# Values estimated by a neural network for real and hypothetical materials (not calculations)

Q: What does ML-r²SCAN give for Y8C3O (space group R-3m)?
A: The bulk modulus K is 71 GPa.

Task: estimate the ML-r²SCAN+rVV10 result for a-(SnO2)0.703(TiO2)0.216(Ga2O3)0.081 (remark: a learned potential made the glass).
Answer: formation energy -2.08 eV per atom

Task: estimate the ML-r²SCAN result for the Ta–Bi exchange defect in Bi2TaO5 (space group P2/c) (charge: 0).
Answer: swap energy ΔE_swap for two nearby atoms 2.94 eV

Task: estimate the ML-r²SCAN+rVV10 result for amorphous Co52Hf44Si4 oxide (remark: a learned potential made the glass).
Answer: formation energy -2.83 eV per atom

Q: What does ML-r²SCAN with HSE06 band edges give for H_i in Hf3Ni4Bi4 (space group I-42m) (remark: further charges may be stable)?
A: The (1+/0) donor level above the valence band is 0.50 eV.

Q: What does ML-r²SCAN+rVV10 give for SnSe(111) (Cmcm) deposited on Cu(111), fit 2 (remark: this method failed a lab check)?
A: The work of interfacial separation is 1.33 J/m².

Q: What does ML-r²SCAN give for a-(SnO2)0.604(Sc2O3)0.164(In2O3)0.094(ZnO)0.138 (remark: a learned potential made the glass)?
A: The εs is 16.0.

Q: What does ML-HSE06+SOC give for the InxAl1−xP (x = 0.625)/Ge heterojunction, coherently strained to (001)-oriented In0.625Al0.375P (remark: this method failed a lab check)?
A: The CBM of Ge relative to In0.625Al0.375P is -0.45 eV.

Task: estimate the ML-r²SCAN result for a-(HfO2)0.379(TiO2)0.318(ZrO2)0.277(Ta2O5)0.026 (remark: a learned potential made the glass).
Answer: εs 22.9

Task: estimate the ML-r²SCAN+U result for Li4Co3Ho(PO4)4 (space group Pm).
Answer: average electron effective mass 33 m_e

Task: estimate the ML-r²SCAN result for CaCuSi2 (space group P21/m).
Answer: formation energy per atom -0.40 eV per atom

Q: What does ML-r²SCAN and r²SCAN+rVV10 give for BaSmAgTe2Se (space group Cmcm)?
A: The electronic dielectric constant is 7.65.

Q: What does ML-r²SCAN give for Ta on InGaAs2(110)?
A: The γ_int is 0.25 J/m².

Q: What does ML-r²SCAN+rVV10 give for Nb3B2 (10-13) (space group P-3m1)?
A: The WF is 4.21 eV.

Q: What does ML-r²SCAN give for TaRu5Ga4 (space group Pnma)?
A: The estimated band gap Eg is 0.00 eV.

Task: estimate the ML-r²SCAN result for Rb2SiHC2N3O3 (space group Cm).
Answer: bulk modulus K 25.2 GPa

Q: What does ML-r²SCAN with HSE06's shift give for a-(ZrO2)0.41(HfO2)0.41(TiO2)0.18 (remark: a learned potential made the glass; this method failed a lab check)?
A: The estimated Tauc gap energy ET is 4.39 eV.

Task: estimate the ML-r²SCAN+U result for C7H14MnO12 (space group P-1) (remark: without LO-TO splitting).
Answer: ω_max(Γ) 3511 cm-1

Q: What does ML-r²SCAN+rVV10 with HSE06 band edges give for Pm-3m NiAl(110) on Pm-3m SrTiO3(100) (remark: this method failed a lab check)?
A: The Schottky barrier Φn is 0.25 eV.

Task: estimate the ML-r²SCAN+rVV10 result for a Zn(0001) contact to single-layer WSSe (S side down).
Answer: unrelaxed work of separation W_sep 0.45 J/m²

Q: What does ML-r²SCAN give for VReFeSi (110) (space group F-43m)?
A: The WF is 4.73 eV.

Q: What does ML-r²SCAN+rVV10 with HSE06 band edges give for a Li2O(111)/SrZn2As2(0001) stack?
A: The VBM of Li2O relative to SrZn2As2 is -2.47 eV.

Task: estimate the ML-HSE06 result for C14H10FNO2 (10-2) (space group P-1) (from the bulk band edges).
Answer: VBM depth below vacuum 6.04 eV

Task: estimate the ML-r²SCAN result for Ca2PaRu2 (100) (space group I4/mmm).
Answer: WF 2.76 eV